# A fitted model's guesses for known or invented materials (not calculations)

crystal	theory	remark	EWF [eV]
crystalline Au3NbN4/amorphous HfO2	ML-r²SCAN	a learned potential made the glass; this method failed a lab check	4.4
WZr/amorphous ZrO2	ML-r²SCAN	a learned potential made the glass; this method failed a lab check	3.7
Mo3Ba on amorphous SiO2	ML-r²SCAN	a learned potential made the glass; this method failed a lab check	2.9
crystalline TiZrN2 on amorphous Al2O3	ML-r²SCAN	a learned potential made the glass; this method failed a lab check	3.2
HfLu/amorphous ZrO2	ML-r²SCAN	a learned potential made the glass; this method failed a lab check	3.6
Mn3Ba/amorphous HfO2	ML-r²SCAN	a learned potential made the glass; this method failed a lab check	3.3
crystalline Ni3W on amorphous Al2O3	ML-r²SCAN	a learned potential made the glass; this method failed a lab check	4.5
crystalline Ta3Ir/amorphous HfO2, with 2 O/nm² at the interface	ML-r²SCAN	a learned potential made the glass; this method failed a lab check	3.9
crystalline BeRu/amorphous Al2O3	ML-r²SCAN	a learned potential made the glass; this method failed a lab check	4.6
CaY/amorphous SiO2	ML-r²SCAN	a learned potential made the glass; this method failed a lab check	3.0
crystalline Ti3Mo/amorphous Al2O3	ML-r²SCAN	a learned potential made the glass; this method failed a lab check	3.7
NiZr/amorphous SiO2	ML-r²SCAN	a learned potential made the glass; this method failed a lab check	3.7
Mn3Mg/amorphous Al2O3	ML-r²SCAN	a learned potential made the glass; this method failed a lab check	3.5
crystalline Ti3ScN4/amorphous HfO2	ML-r²SCAN	a learned potential made the glass; this method failed a lab check	3.7
crystalline W3TaC4/amorphous Al2O3	ML-r²SCAN	a learned potential made the glass; this method failed a lab check	4.0
Ba3Sn on amorphous HfSiO4	ML-r²SCAN	a learned potential made the glass; this method failed a lab check	3.6
Al3Si/amorphous HfO2	ML-r²SCAN	a learned potential made the glass; this method failed a lab check	3.5
largely disordered Al3Ir/amorphous ZrO2	ML-r²SCAN	a learned potential made the glass; this method failed a lab check	3.6
crystalline MoTaN2 on amorphous Al2O3 with 7 O/nm² between them	ML-r²SCAN	a learned potential made the glass; this method failed a lab check	5.6
crystalline NbPdC2/amorphous ZrO2, with 2 O/nm² at the interface	ML-r²SCAN	a learned potential made the glass; this method failed a lab check	4.0
crystalline MoNb/amorphous SiO2	ML-r²SCAN	a learned potential made the glass; this method failed a lab check	4.0
Ga3Zr/amorphous ZrO2	ML-r²SCAN	a learned potential made the glass; this method failed a lab check	3.9
crystalline TiW/amorphous HfSiO4	ML-r²SCAN	a learned potential made the glass; this method failed a lab check	4.1
HfPt/amorphous Al2O3, with 7 O/nm² at the interface	ML-r²SCAN	a learned potential made the glass; this method failed a lab check	4.3
crystalline Ti3YN4 on amorphous ZrO2	ML-r²SCAN	a learned potential made the glass; this method failed a lab check	3.6
crystalline Pd/amorphous HfSiO4	ML-r²SCAN	a learned potential made the glass; this method failed a lab check	5.4
crystalline W3HfN4/amorphous ZrO2, with 2 O/nm² at the interface	ML-r²SCAN	a learned potential made the glass; this method failed a lab check	4.0
crystalline NbZrN2/amorphous HfSiO4	ML-r²SCAN	a learned potential made the glass; this method failed a lab check	4.1
AlTc/amorphous ZrO2	ML-r²SCAN	a learned potential made the glass; this method failed a lab check	3.9
TcTi/amorphous Al2O3, with 4.5 O/nm² at the interface	ML-r²SCAN	a learned potential made the glass; this method failed a lab check	4.2
Hf3Ni on amorphous HfSiO4 with 2 O/nm² between them	ML-r²SCAN	a learned potential made the glass; this method failed a lab check	3.9
Mg3Nb on amorphous SiO2	ML-r²SCAN	a learned potential made the glass; this method failed a lab check	3.4